Calculated results with some random noise added

| formula | symmetry | case | functional | remark | result |
|---|---|---|---|---|---|
| AlN | - | vacancy-vacancy pair (V_Al–V_N) | approximate HSE | v_Al can rearrange into a lower defect | binding energy for V_Al^+ + V_N^2+ → (V_Al–V_N)^3+ (positive means attraction) 1.98 eV |
| alpha-Al2O3 | - | F-Y pair (F_O–Y_Al) | approximate HSE | - | binding energy for F_O^- + Y_Al^0 → (F_O–Y_Al)^- (positive means attraction) 0.89 eV |
| MgO | - | F-N pair (F_O–N_O) | approximate HSE | F_O–N_O(+4) may not be converged; N_O(+4) may not be converged | binding energy for Fermi energy at the valence band edge (positive means attraction) -1.13 eV |
| cubic Y2O3 | Ia-3 | Si on Y's site next to interstitial H | approximate HSE | Si_Y–H_i(-2) has rearranged away from the named sites | E(2-/0) - E_VBM 5.28 eV |
| m-HfO2 | - | S-vacancy pair (S_O–V_Hf) | approximate HSE | the host may rearrange around S_O–v_Hf(+4); S_O–v_Hf can rearrange into a lower defect; the host may rearrange around v_Hf(0) | binding energy for S_O^4+ + V_Hf^0 → (S_O–V_Hf)^4+ (positive means attraction) 9.2 eV |
| Si | - | Sb-Zn pair (Sb_Si–Zn_Si) | approximate HSE | - | binding energy for Fermi energy at mid-gap (positive means attraction) 1.39 eV |
| m-ZrO2 | - | La-Ti pair (La_Zr–Ti_Zr) | approximate HSE | the host may rearrange around La_Zr–Ti_Zr(+2); the host may rearrange around La_Zr(+1) | binding energy for La_Zr^+ + Ti_Zr^+ → (La_Zr–Ti_Zr)^2+ (positive means attraction) -0.14 eV |
| HfZrO4 | Pc, No. 7 | C-Ta pair (C_O–Ta_Hf), an ordered alloy | approximate HSE | some electrons of C_O–Ta_Hf(-5) may be the host's own | E(5-/3-) - E_VBM 5.04 eV |
| 4H-SiC | - | vacancy-vacancy pair (V_C–V_C) | approximate HSE | - | E(2-/-) - E_VBM 2.81 eV |
| C | Fd-3m | Be on C's site next to N on C's site | approximate HSE | - | binding energy for Be_C^- + N_C^+ → (Be_C–N_C)^0 (positive means attraction) 3.37 eV |
| wurtzite GaN | P63mc | interstitial F next to interstitial H | approximate HSE | F_i–H_i can rearrange into a lower defect; F_i can rearrange into a lower defect | binding energy for neutral defects (positive means attraction) 3.87 eV |
| zircon-type ZrSiO4 | - | La-N pair (La_Zr–N_O) | approximate HSE | - | E(0/+) - E_VBM 1.31 eV |